Task: estimate the ML-r²SCAN+rVV10 result for Rb₃Pu₂PaSi₄Te₂ (space group Pmm2, No. 25).
Answer: predicted band gap Eg 0.00 eV

Task: estimate the ML-r²SCAN+rVV10 result for a zinc-blende ZnTe(110)/B20 PdGa(110) junction (remark: this method failed a lab check).
Answer: work of interfacial separation 1.24 J/m2

Q: What does ML-DFT-r2SCAN give for Rb₃KO₂ (space group C2/m, No. 12)?
A: The electronic dielectric constant is 3.09.

Q: What does ML-r²SCAN+rVV10 with HSE06 band edges give for the W(110)/ilmenite-structured MgTiO₃(0001) interface?
A: The ΦBn is 0.63 eV.

Q: What does ML-r²SCAN+rVV10 give for the (101̄7) Th₂SnSe surface (space group R3̄m, No. 166)?
A: The WF is 3.48 eV.

Task: estimate the ML-r²SCAN with HSE06 band edges result for a Mo_Mg center in zinc-blende MgS (remark: further charges may be stable).
Answer: charge-state transition level (+1/0) referenced to the VBM 2.58 eV

Q: What does ML-DFT-r2SCAN give for LiPr9ScTl3O20 (space group Pmn21) (remark: without LO-TO splitting)?
A: The highest-frequency Γ mode without LO–TO splitting is 634 1/cm.

Task: estimate the ML-DFT-r2SCAN result for Mg5Zn8Ag3P (space group P312).
Answer: predicted band gap Eg 0.00 eV

Q: What does ML-r²SCAN+rVV10 give for Li₂TeO₄ (space group P4₁22, No. 91)?
A: The mh* is 8.2 m_0.

Task: estimate the ML-r²SCAN with HSE06 band edges result for interstitial Y in Y2Se2S (space group I4/mmm) (in the growth that favours it most) (remark: further charges may be stable).
Answer: midgap formation energy 0.17 eV

Q: What does ML-r²SCAN with hybrid band edges give for the Al₀.₇Be₀.₃O₀.₈₂N₀.₃₅/GaN heterojunction (remark: a learned potential made the glass; this method failed a lab check)?
A: The conduction-band offset ΔEc (Al₀.₇Be₀.₃O₀.₈₂N₀.₃₅ relative to GaN) is 2.19 eV.

Task: estimate the ML-r²SCAN+rVV10 result for the (100) surface of GdH3N5OZn (space group Pbcm).
Answer: specific surface energy 0.46 J/m2

Task: estimate the ML-RPBE result for the (110) MnRuIrSn surface (space group P4₂/mmc, No. 131).
Answer: ΔE_O (RPBE) 0.10 eV

Q: What does ML-r²SCAN+rVV10 with HSE06 band edges give for cubic LaZn(100) deposited on monoclinic As₂Se₃(010) (remark: this method failed a lab check)?
A: The ΦBn is 1.03 eV.

Task: estimate the ML-DFT-r2SCAN result for La₃Cd₄Bi₃SeO₁₂ (space group P1̄, No. 2).
Answer: mh* 2.72 m_0

Q: What does ML-DFT-r2SCAN give for the (100) Li₂SrSiS₄ surface (space group I4̄2m, No. 121) (from the bulk band edges)?
A: The ionization energy is 6.67 eV.

Task: estimate the ML-DFT-HSE06 result for a Pbᵢ center in HfPbO₄ (space group I4₁/a, No. 88) (remark: further charges may be stable).
Answer: charge-state transition level (+1/0) referenced to the VBM 2.66 eV

Q: What does ML-DFT-r2SCAN give for the amorphous SiO₂/HfO₂ interface modified by an oxide layer of 75 at.% In and 25 at.% V on a cation basis (remark: a learned potential made the glass; this method failed a lab check; the HfO2 is largely crystalline)?
A: The threshold voltage shift is -0.130 V.

Task: estimate the ML-DFT-r2SCAN result for Pt₃Ag₄B₃ (space group P4/m, No. 83).
Answer: predicted band gap Eg 0.00 eV

Task: estimate the ML-DFT-r2SCAN result for a-Si₀.₇₆Ti₀.₂₄ON₀.₆₆₇ (remark: a learned potential made the glass).
Answer: E_form -2.12 eV/atom

Q: What does ML-r²SCAN+rVV10 give for I4/mcm W5Si3(101) on Pnna BiNbO4(010) (remark: this method failed a lab check)?
A: The work of interfacial separation is 1.84 J/m2.

Task: estimate the ML-r²SCAN+rVV10 result for Ag₂FeTiTe₄ (space group I4̄2m, No. 121) (calculated at 300 K).
Answer: phonon thermal conductivity of the isotopically pure crystal 0.95 W m-1 K-1

Task: estimate the ML-r²SCAN+rVV10 with HSE06 band edges result for Br on Te's site in BaTe3 (space group P-421m) (in the growth that favours it most) (remark: further charges may be stable).
Answer: midgap formation energy 0.86 eV

Task: estimate the ML-r²SCAN+rVV10 with HSE06 band edges result for I4/mcm Hf2Ge(211) on Fm-3m SrS(100) (remark: this method failed a lab check).
Answer: ΦBn 0.40 eV